Estimates for ideal, clean interfaces

When P-4m2 Ga2AsP(100) [zincblende (110)]/P4/nmm BaHfN2(001) is calculated with ML-r²SCAN+rVV10, the work of separation is 0.62 J m⁻².
When the PbWO4(001)/Re(0001) interface is calculated with ML-r²SCAN+rVV10 (remark: this method failed a lab check: a work of adhesion's change between two substrates), the work of separation is 1.03 J m⁻².
We ran ML-r²SCAN+rVV10 on Fm-3m TiN(100)/Pnnm RuAs2(101) (remark: this method failed a lab check: work of separation) and found that its work of separation is 1.74 J m⁻².
When Im-3m Li(100)/Pm-3m ThRh3(100) is calculated with ML-r²SCAN+rVV10, the work of separation is 3.14 J m⁻².
When P-6m2 WC(11-20)/P6_3mc ZnS(10-10) [4H polytype] is calculated with ML-r²SCAN+rVV10 (remark: this method failed a lab check: work of separation), the work of separation is 1.56 J m⁻².
When R-3m PtCoO2(01-12)/Pnma GeSe(100) is calculated with ML-r²SCAN+rVV10 (remark: this method failed a lab check: work of separation), the work of separation is 0.96 J m⁻².
When Fm-3m YH2(110)/F-43m CdSe(110) is calculated with ML-r²SCAN+rVV10 (remark: this method failed a lab check: work of separation), the work of separation is 1.13 J m⁻².
We ran ML-r²SCAN+rVV10 on Pm-3m Ba3SnO(111)/P-6m2 ZrTe(11-20) and found that its work of separation is 1.77 J m⁻².
We ran ML-r²SCAN+rVV10 on P6_3/mmc Ti3SiC2(0001)/P-3m1 SrZn2P2(10-11) (remark: this method failed a lab check: work of separation) and found that its work of separation is 2.2 J m⁻².
We ran ML-r²SCAN+rVV10 on the TiN(001)/Cd(0001) interface (remark: this method has passed no lab check, and failed one on pairs that react) and found that its work of separation is 0.94 J m⁻².
When Cmcm BaPd(010) on Fm-3m KCl(100) is calculated with ML-r²SCAN+rVV10 (remark: this method failed a lab check: work of separation), the work of separation is 0.47 J m⁻².
When Fm-3m Ac(100)/Pbam Ru5Si3(010) is calculated with ML-r²SCAN+rVV10, the work of separation is 3.34 J m⁻².